# ML estimates for possibly hypothetical materials

With ML-DFT (r2SCAN), we obtain for Nd2Er6Ir2S13O3 (I-4) a F_vib(50 K) of 40.4 meV per atom.

With ML-r²SCAN+rVV10, we obtain for Rb2Mg2P3 (C2/m, #12) a F_vib(50 K) of 34.8 meV per atom.

Calculations on cesium uranyl bromide (P2_1/c, #14) with ML-r²SCAN+rVV10 yield a F_vib(50 K) of 27.3 meV per atom.

Calculations on YNiGa (Pnma) with ML-DFT (r2SCAN) yield a F_vib(50 K) of 26.3 meV per atom.